Source of all values: a machine-learned model estimating the named method's output, not calculations or measurements. Some random noise has been added.

Estimated neutral binding energy (referenced to the two isolated neutral defects, positive if pairing is favoured) for GaN with Co at an interstitial site sitting right next to one Sn atom in place of a host Ga atom (ML-HSE06): 0.97 eV.
For the attachment energy (one extra neutral interstitial joining a neutral cluster, positive if bound) of germanium containing an extra S atom between lattice sites attached to a monovacancy with four Mg substituted in its first shell, ML-HSE06 yields about 5.2 eV.
Property: interfacial work of separation; system: the interface between Mo(110) and Na2O(111) (antifluorite structure) containing 3.8 atoms/nm² of N (remark: not checked against measurements); ML-r2SCAN value: 0.5 J/m2.
Question: For the nearest-neighbour pair of the Al_i defect and Ni at an interstitial site in θ-Al2O3 (remark: all defects neutral), what is the defect-defect binding energy in ML-HSE06? Answer: about 0.1 eV.
In the ML-r2SCAN description of interstitial vanadium at the interface of HfRh3 on Si(110) (remark: an idealized interface), the dopant segregation energy is about -3.1 eV.
Evaluating the solute segregation energy (energy with the dopant at its preferred interface site less that with it in the semiconductor) for the In_Si substitutional defect at the boundary between Si(111) and a film of VN (remark: an idealized interface) with ML-r2SCAN gives -0.71 eV.
The table lists the ML-r2SCAN interfacial segregation energy for substitutional Bi at the Si(001) face beneath a layer of Ba (remark: an idealized interface) as -1.20 eV.
Our ML-r2SCAN estimate of the relaxed work of separation (cost per unit area of detaching the film, with the impurity on the more favourable face) for the Au(001)/Al-ended 211 MAX-type Nb2AlC(0001) boundary decorated with 1.2e15 atoms/cm² of O (remark: not checked against measurements) is 0.5 J/m2.
Q: What is the ML-HSE06 neutral-pair binding energy for the first-neighbour pair formed by La substituting for Zr and a single N interstitial in monoclinic ZrO2? A: 1.3 eV.
For Sc on the Si sublattice immediately neighbouring N substituting for Ge in SiGe, ordered as zinc blende (the real alloy is random), the neutral binding energy (referenced to the two isolated neutral defects, positive if pairing is favoured) expected from ML-HSE06 is about 2.9 eV.
What does ML-r2SCAN give for the interface segregation energy of Zn occupying one Si site where Sr (fcc) meets Si(111) (remark: an idealized interface)? -1.5 eV.
The ML-r2SCAN prediction for the relaxed interfacial work of separation of Ti2N(111) (anti-rutile structure) coated with Rh(001), with 3.1 atoms of S per square nanometre at the boundary (remark: not checked against measurements) is about 2.05 J/m².
The ML-r2SCAN functional places the dopant segregation energy (best interface site relative to the semiconductor interior, negative if the interface is preferred) for the Ni2Ga3/Ge(001) interface with a single P atom replacing Ge (remark: an idealized interface) at -0.9 eV.
Based on ML-HSE06, the association energy (energy released on pairing, with all species neutral) for one Pd atom in an interstitial position as a nearest neighbour of O at a site normally held by Se in zinc-blende ZnSe is estimated at 1.1 eV.
In the ML-HSE06 description of Ca at a site normally held by Zn next to a single Te vacancy in ZnTe, the complex binding energy (sum of the two neutral formation energies minus that of the neutral pair) is 0.78 eV.
We consider the P-on-Si substitution next to the Be-on-Ge substitution in SiGe, ordered as zinc blende (the real alloy is random), for which the ML-HSE06 binding energy (neutral pair relative to its separate neutral parts, positive if bound) is about 1.9 eV.
